Surrogate-model predictions

Q: What does surrogate HSE06 give for In at a Ga site paired with interstitial Co in beta-Ga2O3 (C2/m)?
A: The binding energy (positive if they attract) (between neutral defects) is -0.01 eV.

Task: estimate the surrogate HSE06 result for the Lu_Hf-Zr_Hf complex in ferroelectric orthorhombic HfO2.
Answer: binding energy of the neutral pair -0.01 eV

Task: estimate the ML-estimated HSE06 result for Mn substituting for Ga immediately neighbouring Ga on the As sublattice in cubic GaAs.
Answer: binding energy (positive if they attract) (between neutral defects) 1.08 eV

Q: What does ML-DFT-HSE06 give for interstitial Na next to interstitial vanadium (V, which isn't a vacancy) in monoclinic ZrO2 (P21/c)?
A: The binding energy (positive if they attract) (between neutral defects) is 0.81 eV.

Task: estimate the ML-predicted HSE06 result for the La_Si-V_Si complex in β-Si3N4.
Answer: pair binding energy at total charge -3 1.02 eV

Q: What does surrogate HSE06 give for the P_Al-P_La complex in rhombohedral LaAlO3?
A: The Fermi-level-dependent binding energy at the conduction band's bottom is 1.3 eV.

Task: estimate the ML-estimated HSE06 result for C on Se's site next to N on Se's site in zinc-blende ZnSe.
Answer: binding energy (positive if they attract) (between neutral defects) 0.3 eV

Task: estimate the ML-estimated HSE06 result for the nearest-neighbour configuration of the F interstitial and one Si atom in place of a host C atom in C (Fd-3m).
Answer: association energy for Si_C(0) + F_i(-1) + h⁺ → Si_C–F_i(0) 0.55 eV

Q: What does ML-estimated HSE06 give for a Br_O substitution next to Cl in place of one O atom in rutile SnO2 (P42/mnm)?
A: The energy lowering upon pairing, Br_O(+1) + Cl_O(+1) → Br_O–Cl_O(+2) is -0.11 eV.

Q: What does surrogate HSE06 give for a complex of Re at a site normally held by Al and an interstitial Ni atom at nearest-neighbour separation in wurtzite AlN?
A: The fixed-charge binding energy (q = -2) is 0.97 eV.

Q: What does estimated HSE06 give for one Na atom in an interstitial position paired with the P-on-Mo substitution at nearest-neighbour distance in 2H-MoS2 (P63/mmc)?
A: The binding energy, neutral complex from neutral partners is 1.84 eV.

Task: estimate the surrogate HSE06 result for an O_i interstitial beside a Pt_Ge substitution in zinc-blende SiGe (F-43m) (an ordered alloy).
Answer: binding energy in the neutral charge state 0.58 eV